Formula, Functional, Shortest distance across [Å]
cubic PbTe(100) deposited on rhombohedral MoS2(0001), ML-r²SCAN+rVV10, 3.45
Pm-3m ScF3(110) on Pbam PbZrO3(100), ML-r²SCAN+rVV10, 1.96
R-3m Ge4As2Te7(0001) on R-3m MgAl2Se4(0001), ML-r²SCAN+rVV10, 3.82
"hexagonal AuSn(10-11) deposited on orthorhombic Cs2P3(111), lattice match 3", ML-r²SCAN+rVV10, 2.47
"cubic SrMnO3(111) deposited on cubic Si(100), lattice match 2", ML-r²SCAN+rVV10, 1.65
cubic ScS(100) deposited on h-YInO3(11-20), ML-r²SCAN+rVV10, 1.91
cubic Fe(100) deposited on orthorhombic BaH2(100), ML-r²SCAN+rVV10, 1.73
F-43m CdS(110) on P63/mmc Ru(0001), ML-r²SCAN+rVV10, 2.38
cubic CoSi2(111) deposited on orthorhombic In4Te3(010), ML-r²SCAN+rVV10, 2.59
trigonal CaCd2P2(10-11) deposited on rhombohedral LiTaO3(11-20), ML-r²SCAN+rVV10, 2.22
tetragonal TiAlN2(001) [rock salt (100)] deposited on cubic TbNiSb(100), ML-r²SCAN+rVV10, 1.98
hexagonal MgB2(10-10) deposited on cubic SrTiO3(110), ML-r²SCAN+rVV10, 1.39
fcc Pt(110) deposited on tetragonal Ti5Se4(110), ML-r²SCAN+rVV10, 2.40
rhombohedral RbSmSe2(10-14) deposited on orthorhombic SiSe2(010), ML-r²SCAN+rVV10, 3.39
orthorhombic NdRhO3(001) deposited on cubic InP(110), ML-r²SCAN+rVV10, 2.03
cubic CoAl(110) deposited on rhombohedral Sr3P2O8(0001), ML-r²SCAN+rVV10, 2.63
B2 HoRh(100) deposited on tetragonal Na2HgO2(001), ML-r²SCAN+rVV10, 2.07
hexagonal WS2(0001) deposited on hexagonal InN(10-10), ML-r²SCAN+rVV10, 2.90
P-3m1 Ta2C(0001) on P63/mmc WS2(0001), ML-r²SCAN+rVV10, 2.47
rhombohedral NiCl2(0001) deposited on cubic SrTiO3(100), ML-r²SCAN+rVV10, 3.00
"cubic MgPd(100) deposited on rhombohedral Bi2Se3(0001), lattice match 2", ML-r²SCAN+rVV10, 2.48
orthorhombic PtGe2(010) deposited on α-BaCu2S2(100), ML-r²SCAN+rVV10, 2.33
B2 TiRe(110) deposited on cubic GaAs(111)B, ML-r²SCAN+rVV10, 2.44
"cubic ZnS(110) deposited on orthorhombic SrCO3(001), lattice match 2", ML-r²SCAN+rVV10, 2.02
cubic ScSe(100) deposited on cubic CaS(100), ML-r²SCAN+rVV10, 2.75
Fm-3m AcH2(111) on Pm-3m SrHg(100), ML-r²SCAN+rVV10, 2.48
Pm-3m VIr3(100) on P42/mnm TiO2(110), ML-r²SCAN+rVV10, 1.85
cubic Ge(110) deposited on tetragonal MgF2(100), ML-r²SCAN+rVV10, 2.16
Fm-3m MnSe(100) on P63/mmc BaAgP(0001), ML-r²SCAN+rVV10, 3.34
perovskite YScO3(001) deposited on orthorhombic Gd3GaO6(110), ML-r²SCAN+rVV10, 2.12
orthorhombic LaAsTe(001) deposited on rhombohedral HgIn(11-20), ML-r²SCAN+rVV10, 2.94
hexagonal TaB2(0001) deposited on rhombohedral RbTmS2(10-11), ML-r²SCAN+rVV10, 2.40